Machine-learning estimates (not first-principles results):

We ran ML-HSE06 + spin-orbit coupling on the AlAsSb (Sb fraction 0.4375)/InAsP (P fraction 0.4375) heterojunction on InP(110) (remark: this method failed a lab check) and found that its hole barrier from the first layer into the second is -0.01 eV.
We ran ML-HSE06 + spin-orbit coupling on the InAlP (In fraction 0.75)/InGaP (In fraction 0.5) heterojunction on GaAs(001) (remark: this method failed a lab check) and found that its hole barrier from the first layer into the second is -0.03 eV.
We ran ML-HSE06 + spin-orbit coupling on In0.125Al0.8125Ga0.0625N/GaN on In0.125Al0.875N(0001) (remark: this method failed a lab check) and found that its hole barrier from the first layer into the second is -0.45 eV.
When In0.125Ga0.875As0.1875Sb0.8125/Ga0.0625Al0.9375As0.375Sb0.625 on GaSb(001) is calculated with ML-HSE06 + spin-orbit coupling (remark: this method failed a lab check), the hole barrier from the first layer into the second is 0.47 eV.
When AlSb/Al0.9375Ga0.0625Sb on InAs(001) is calculated with ML-HSE06 + spin-orbit coupling (remark: this method failed a lab check), the hole barrier from the first layer into the second is -0.03 eV.
When the InAsP (P fraction 0.5625)/In$_{0.5625}$Al$_{0.4375}$As$_{0.125}$Sb$_{0.875}$ heterojunction on GaP$_{0.1875}$Sb$_{0.8125}$(001) is calculated with ML-HSE06 + spin-orbit coupling (remark: this method failed a lab check), the hole barrier from the first layer into the second is -0.86 eV.
When Si0.25Ge0.6875Sn0.0625/AlAs on GaAs(110) is calculated with ML-HSE06 + spin-orbit coupling (remark: this method failed a lab check), the hole barrier from the first layer into the second is 1.15 eV.
We ran ML-HSE06 + spin-orbit coupling on the InGaSb (In fraction 0.9375)/InSb heterojunction on In$_{0.125}$Al$_{0.875}$Sb(001) (remark: this method failed a lab check) and found that its hole barrier from the first layer into the second is -0.01 eV.
When the ZnCdS (Zn fraction 0.4375)/GaAs heterojunction on GaAs(001) is calculated with ML-HSE06 + spin-orbit coupling (remark: this method failed a lab check), the hole barrier from the first layer into the second is -1.47 eV.
When the In$_{0.5625}$Al$_{0.4375}$As$_{0.75}$Sb$_{0.25}$/Al$_{0.5625}$Ga$_{0.4375}$As$_{0.375}$Sb$_{0.625}$ heterojunction on In$_{0.375}$Al$_{0.625}$As(110) is calculated with ML-HSE06 + spin-orbit coupling (remark: this method failed a lab check), the hole barrier from the first layer into the second is -0.14 eV.
We ran ML-HSE06 + spin-orbit coupling on the InGaP (In fraction 0.5625)/InGaP (In fraction 0.25) heterojunction on AlAs$_{0.61}$Sb$_{0.39}$(001) (remark: this method failed a lab check) and found that its hole barrier from the first layer into the second is -0.14 eV.
We ran ML-HSE06 + spin-orbit coupling on Al0.8125Ga0.1875N/In0.0625Ga0.9375N on ZnO(0001) (remark: this method failed a lab check) and found that its hole barrier from the first layer into the second is -0.40 eV.